Tb₈Gd₆Hf₃Ti₉O₄₅ in C2/m / ML-r2SCAN meta-GGA / high-frequency dielectric constant: 5.0
amorphous Sn₀.₁Ge₀.₀₅Si₀.₁₉Se₀.₆₆ / ML-r2SCAN with HSE06's shift (remark: a learned potential made the glass; this method failed a lab check) / predicted E_Tauc: 1.7 eV
ScTiOs₂ in Fm-3m / ML-r2SCAN meta-GGA / room-temperature resistivity: 5 μΩ cm
Gd₂Y₄Pb₃F₂₄ in P-42₁c / ML-r2SCAN meta-GGA / hole effective mass: 8 m_e